solid solution of tantalum in titanium at a temperature of 600 K
functional: ML-DFT (r2SCAN)
Gibbs energy of GB segregation: -0.2 eV

Zr dissolved in Co (hcp) at 600 K
functional: ML-DFT (r2SCAN)
Gibbs energy of GB segregation: -0.9 eV

solid solution of gallium in copper at a temperature of 700 K
functional: ML-DFT (r2SCAN)
Gibbs energy of GB segregation: -0.2 eV

Mo in Al at 400 K
functional: ML-DFT (r2SCAN)
Gibbs energy of GB segregation: -0.4 eV

solid solution of technetium in aluminum at a temperature of 800 K
functional: ML-DFT (r2SCAN)
Gibbs energy of GB segregation: -0.3 eV

solid solution of nickel in tantalum at a temperature of 550 K
functional: ML-DFT (r2SCAN)
Gibbs energy of GB segregation: -1.3 eV

solid solution of niobium in molybdenum at a temperature of 750 K
functional: ML-DFT (r2SCAN)
Gibbs energy of GB segregation: -0.1 eV

solid solution of magnesium in platinum at a temperature of 650 K
functional: ML-DFT (r2SCAN)
Gibbs energy of GB segregation: 0.0 eV

solid solution of indium in platinum at a temperature of 650 K
functional: ML-DFT (r2SCAN)
Gibbs energy of GB segregation: -0.2 eV

Be in W at 600 K
functional: ML-DFT (r2SCAN)
Gibbs energy of GB segregation: -1.9 eV

solid solution of cadmium in nickel at a temperature of 700 K
functional: ML-DFT (r2SCAN)
Gibbs energy of GB segregation: -0.7 eV

Bi dissolved in Co (hcp) at 700 K
functional: ML-DFT (r2SCAN)
Gibbs energy of GB segregation: -1.0 eV